# Values estimated by a neural network for real and hypothetical materials (not first-principles results)

We ran ML-r²SCAN+rVV10 with HSE06 band edges on P63/mmc Ti3AlC2(0001) on C2/c NdNbO4(010) (remark: this method failed a lab check; 4f levels left out) and found that its n-type barrier height is 0.72 eV.

We ran ML-r²SCAN+rVV10 with HSE06 band edges on PdCoO2 (01-12)/Zr2N2S (0001) (remark: this method failed a lab check) and found that its n-type barrier height is 0.25 eV.

When Ba2Zr7O16 in R-3 is calculated with ML-HSE06, the electronic dielectric constant is 4.28.

When strontium tellurate in I4_1/a is calculated with ML-HSE06, the ε(0) is 9.2.

We ran ML-r²SCAN+rVV10 on Cs5OBrF2 in Immm and found that its effective mass of holes is 2.10 m_e.

We ran ML-r²SCAN+rVV10 on amorphous Hf32Al25La23Zr20 oxide (remark: a learned potential made the glass) and found that its mass density ρm is 6.54 g cm⁻³.

When Mg2MoB6 in P6/mmm is calculated with ML-r²SCAN, the incompressibility is 205 GPa.

When largely disordered LuMo/amorphous ZrO2, with 4.5 interfacial O atoms per nm² is calculated with ML-r²SCAN (remark: a learned potential made the glass; this method failed a lab check), the EWF is 3.47 eV.

When Hf0.56Ta0.25Zr0.19O2.125 glass is calculated with ML-r²SCAN (remark: a learned potential made the glass), the dielectric constant κ (static) is 20.1.

When Rb7Cu3O8 in P1 is calculated with ML-r²SCAN, the effective mass of holes is 20.0 m_e.

When Hf0.69Ti0.22Ta0.09O2.045 glass is calculated with ML-r²SCAN+rVV10 (remark: a learned potential made the glass), the mass density ρm is 8.26 g cm⁻³.

When amorphous Mg56S44 oxide is calculated with ML-r²SCAN+rVV10 (remark: a learned potential made the glass), the Young's modulus of elasticity is 69 GPa.

We ran ML-r²SCAN+rVV10 on B-type pentoxide-structured Nb2O5 (110) covered by K (110) (remark: this method failed a lab check) and found that its work of separation (WoS) is 1.17 J m⁻².

When Al (100)/Ba3P4 (100) is calculated with ML-r²SCAN+rVV10 with HSE06 band edges (remark: this method failed a lab check), the n-type barrier height is 0.36 eV.

When zinc indium telluride in P-1 is calculated with ML-r²SCAN+rVV10, the average lattice thermal conductivity κL at 300 K without isotope scattering (Boltzmann transport equation, r2SCAN) is 2.93 W m⁻¹ K⁻¹.

We ran ML-r²SCAN on Hf6Ni5Ga in P4_2 and found that its incompressibility is 154 GPa.

We ran ML-r²SCAN on a ScVAl3(131) slab in Cmcm and found that its γ_surf is 1.56 J m⁻².

We ran ML-r²SCAN on NiHf11O24 in P2 and found that its elastic shear modulus is 87 GPa.

When the Ru (10-10)/PtTe2 monolayer junction is calculated with ML-r²SCAN+rVV10 with HSE06 band edges (remark: this method failed a lab check), the n-type barrier height is 1.10 eV.

When ZrSi2 (010)/NiO2 (001) (I4/mmm) is calculated with ML-r²SCAN+rVV10 with HSE06 band edges (remark: this method failed a lab check), the n-type barrier height is 0.58 eV.

When a substitutional Al impurity at the Np site (AlNp) in Na2YNpSe4 in Cc is calculated with ML-r²SCAN with HSE06 band edges (remark: further charges may be stable), the (0/+) thermodynamic transition level above the valence band edge is 0.61 eV.

When Ti3V3C2N2 in Pmc2_1 is calculated with ML-PBEsol, the elastic shear modulus is 170 GPa.

When Hf9Nb9N2 in P-3m1 is calculated with ML-r²SCAN, the elastic shear modulus is 46.7 GPa.

We ran ML-r²SCAN+U on AgNi2H3S2O10 in C2/m and found that its formation energy per atom is -1.34 eV atom⁻¹.